Estimates, from a fitted model

Specification: ML-estimated optical dielectric constant of LiClO3, 2.47
ML-estimated high-frequency dielectric constant of I4/mcm KC₀.₀₄N₂.₉₆ at 300 K: 2.22
Na₄Ir₂SnSe₈Fe sample notes — ML-estimated ε_∞ should be 7.8.